Predictions of a model fitted to DFT for possibly hypothetical materials:

compound  theory  remark  unrelaxed work of separation [J/m²]
crystalline ZrAgN2 gate on a-HfO2, with 4.5 O/nm² at the interface  ML-r²SCAN  a learned potential made the glass  3.41
Al3Re gate on a-Al2O3  ML-r²SCAN  a learned potential made the glass  1.72
IrMg gate on a-SiO2  ML-r²SCAN  a learned potential made the glass  1.46
Fe3Zr gate on a-ZrO2  ML-r²SCAN  a learned potential made the glass  3.42
crystalline Ti3WN4 on amorphous Al2O3  ML-r²SCAN  a learned potential made the glass  1.40
Mg3Au gate on a-Al2O3, with 2 O/nm² at the interface  ML-r²SCAN  a learned potential made the glass  2.41
CNb gate on a-ZrO2  ML-r²SCAN  a learned potential made the glass  1.92
CuNi on amorphous Al2O3  ML-r²SCAN  a learned potential made the glass  1.27
Al3Re on amorphous Al2O3 with 2 O/nm² between them  ML-r²SCAN  a learned potential made the glass  2.23
Te gate on a-HfO2  ML-r²SCAN  a learned potential made the glass  0.48
Os3Ta gate on a-SiO2  ML-r²SCAN  a learned potential made the glass  1.37
crystalline IrRu gate on a-Al2O3, with 2 O/nm² at the interface  ML-r²SCAN  a learned potential made the glass  1.41
crystalline Al3NbC4 gate on a-HfO2  ML-r²SCAN  a learned potential made the glass  2.96
Pt3Si gate on a-Al2O3  ML-r²SCAN  a learned potential made the glass  1.22
crystalline MoZrN2 gate on a-HfO2, with 7 O/nm² at the interface  ML-r²SCAN  a learned potential made the glass  4.13
ZrNb gate on a-HfSiO4  ML-r²SCAN  a learned potential made the glass  2.57
crystalline PtZn gate on a-ZrO2  ML-r²SCAN  a learned potential made the glass  1.34
largely disordered SrW gate on a-HfO2  ML-r²SCAN  a learned potential made the glass  3.05
Co3Si gate on a-SiO2  ML-r²SCAN  a learned potential made the glass  0.65
crystalline RhTc gate on a-HfO2, with 4.5 O/nm² at the interface  ML-r²SCAN  a learned potential made the glass  2.22
TiSi3 on amorphous Al2O3 with 7 O/nm² between them  ML-r²SCAN  a learned potential made the glass  2.33
crystalline HfTaN2 gate on a-Al2O3, with 4.5 O/nm² at the interface  ML-r²SCAN  a learned potential made the glass  4.54
crystalline W3TaN4 on amorphous Al2O3 with 4.5 O/nm² between them  ML-r²SCAN  a learned potential made the glass  3.49
crystalline NbW on amorphous ZrO2  ML-r²SCAN  a learned potential made the glass  3.30